Neural-network predictions.

Mg0.6875Cd0.3125S/Al0.125In0.875P (substrate: Si0.375Ge0.625(001)) / ML-HSE06+SOC (remark: this method failed a lab check) / valence band offset ΔEv (positive if lower in In0.875Al0.125P) -1.67 eV
Ga0.1875Al0.8125P/Al0.375In0.625As (substrate: AlAs0.375Sb0.625(001)) / ML-HSE06+SOC (remark: this method failed a lab check) / valence band offset ΔEv (positive if lower in In0.625Al0.375As) -0.21 eV
Ge0.9375Si0.0625/Ge0.40625Si0.59375 (substrate: Ge(001)) / ML-HSE06+SOC (remark: this method failed a lab check) / valence band offset ΔEv (positive if lower in Si0.59375Ge0.40625) 0.29 eV
Ga0.4375In0.5625As/In0.9375Al0.0625As0.125P0.875 (substrate: In0.4375Ga0.5625Sb(001)) / ML-HSE06+SOC (remark: this method failed a lab check) / valence band offset ΔEv (positive if lower in In0.9375Al0.0625As0.125P0.875) 0.31 eV
In0.875Al0.125As0.375P0.625/GaSb (substrate: In0.125Al0.875Sb(001)) / ML-HSE06+SOC (remark: this method failed a lab check) / valence band offset ΔEv (positive if lower in GaSb) -0.65 eV
In0.3125Ga0.6875As/GaAs on InP(001) / ML-HSE06+SOC (remark: this method failed a lab check) / valence band offset ΔEv (positive if lower in GaAs) -0.10 eV
In0.625Ga0.375As0.875Sb0.125/In0.75Al0.25As0.8125Sb0.1875 (substrate: AlSb(110)) / ML-HSE06+SOC (remark: this method failed a lab check) / valence band offset ΔEv (positive if lower in In0.75Al0.25As0.8125Sb0.1875) 0.12 eV
Al0.5625Ga0.4375As0.6875P0.3125/AlAs on Ge0.90625Sn0.09375(001) / ML-HSE06+SOC (remark: this method failed a lab check) / valence band offset ΔEv (positive if lower in AlAs) 0.19 eV
In0.25Ga0.75Sb/AlSb on GaSb(110) / ML-HSE06+SOC (remark: this method failed a lab check) / valence band offset ΔEv (positive if lower in AlSb) 0.53 eV
GaSb0.8125As0.1875/Ge0.09375Si0.90625 (substrate: In0.375Al0.625As(001)) / ML-HSE06+SOC (remark: this method failed a lab check) / valence band offset ΔEv (positive if lower in Si0.90625Ge0.09375) 0.62 eV
AlSb0.3125As0.6875/CdSe (substrate: InP(001)) / ML-HSE06+SOC (remark: this method failed a lab check) / valence band offset ΔEv (positive if lower in CdSe) 0.77 eV
Ga0.8125In0.1875Sb/Al0.375Ga0.625As0.4375Sb0.5625 (substrate: GaSb(001)) / ML-HSE06+SOC (remark: this method failed a lab check) / valence band offset ΔEv (positive if lower in Al0.375Ga0.625As0.4375Sb0.5625) 0.32 eV
InP/Hg0.125Zn0.1875Mg0.6875Se on InP(001) / ML-HSE06+SOC (remark: this method failed a lab check) / valence band offset ΔEv (positive if lower in Hg0.125Zn0.1875Mg0.6875Se) 0.79 eV
Al0.1875Ga0.8125As0.4375P0.5625/In0.3125Al0.6875As0.375P0.625 (substrate: GaAs(001)) / ML-HSE06+SOC (remark: this method failed a lab check) / valence band offset ΔEv (positive if lower in In0.3125Al0.6875As0.375P0.625) 0.35 eV
ZnSe0.3125Te0.6875/InP on InP(001) / ML-HSE06+SOC (remark: this method failed a lab check) / valence band offset ΔEv (positive if lower in InP) 0.31 eV
In0.1875Al0.125Ga0.6875As/In0.25Ga0.75As0.3125P0.6875 on GaAs(001) / ML-HSE06+SOC (remark: this method failed a lab check) / valence band offset ΔEv (positive if lower in In0.25Ga0.75As0.3125P0.6875) 0.28 eV